# Properties predicted by machine learning for known or invented materials

* Li2Zn4W4SiO16F6 in P-1: ML-r2SCANh total (electronic + ionic) dielectric constant 12.9
* cubic ZrN(100)/γ-Mg2GeO4(110) interface: ML-r2SCAN+rVV10 with HSE06 band edges (remark: this method failed a lab check) electron Schottky barrier 1.19 eV
* Ba2(PO4)I in Pbcm, I vacancy (V_I) diffusion, ion charge: 2, path: the easiest: ML-r2SCAN on a learned potential's paths migration barrier Em 0.94 eV
* Sc2Se2S3O13 in P-1: ML-DFT (r2SCAN) total (electronic + ionic) dielectric constant 7.8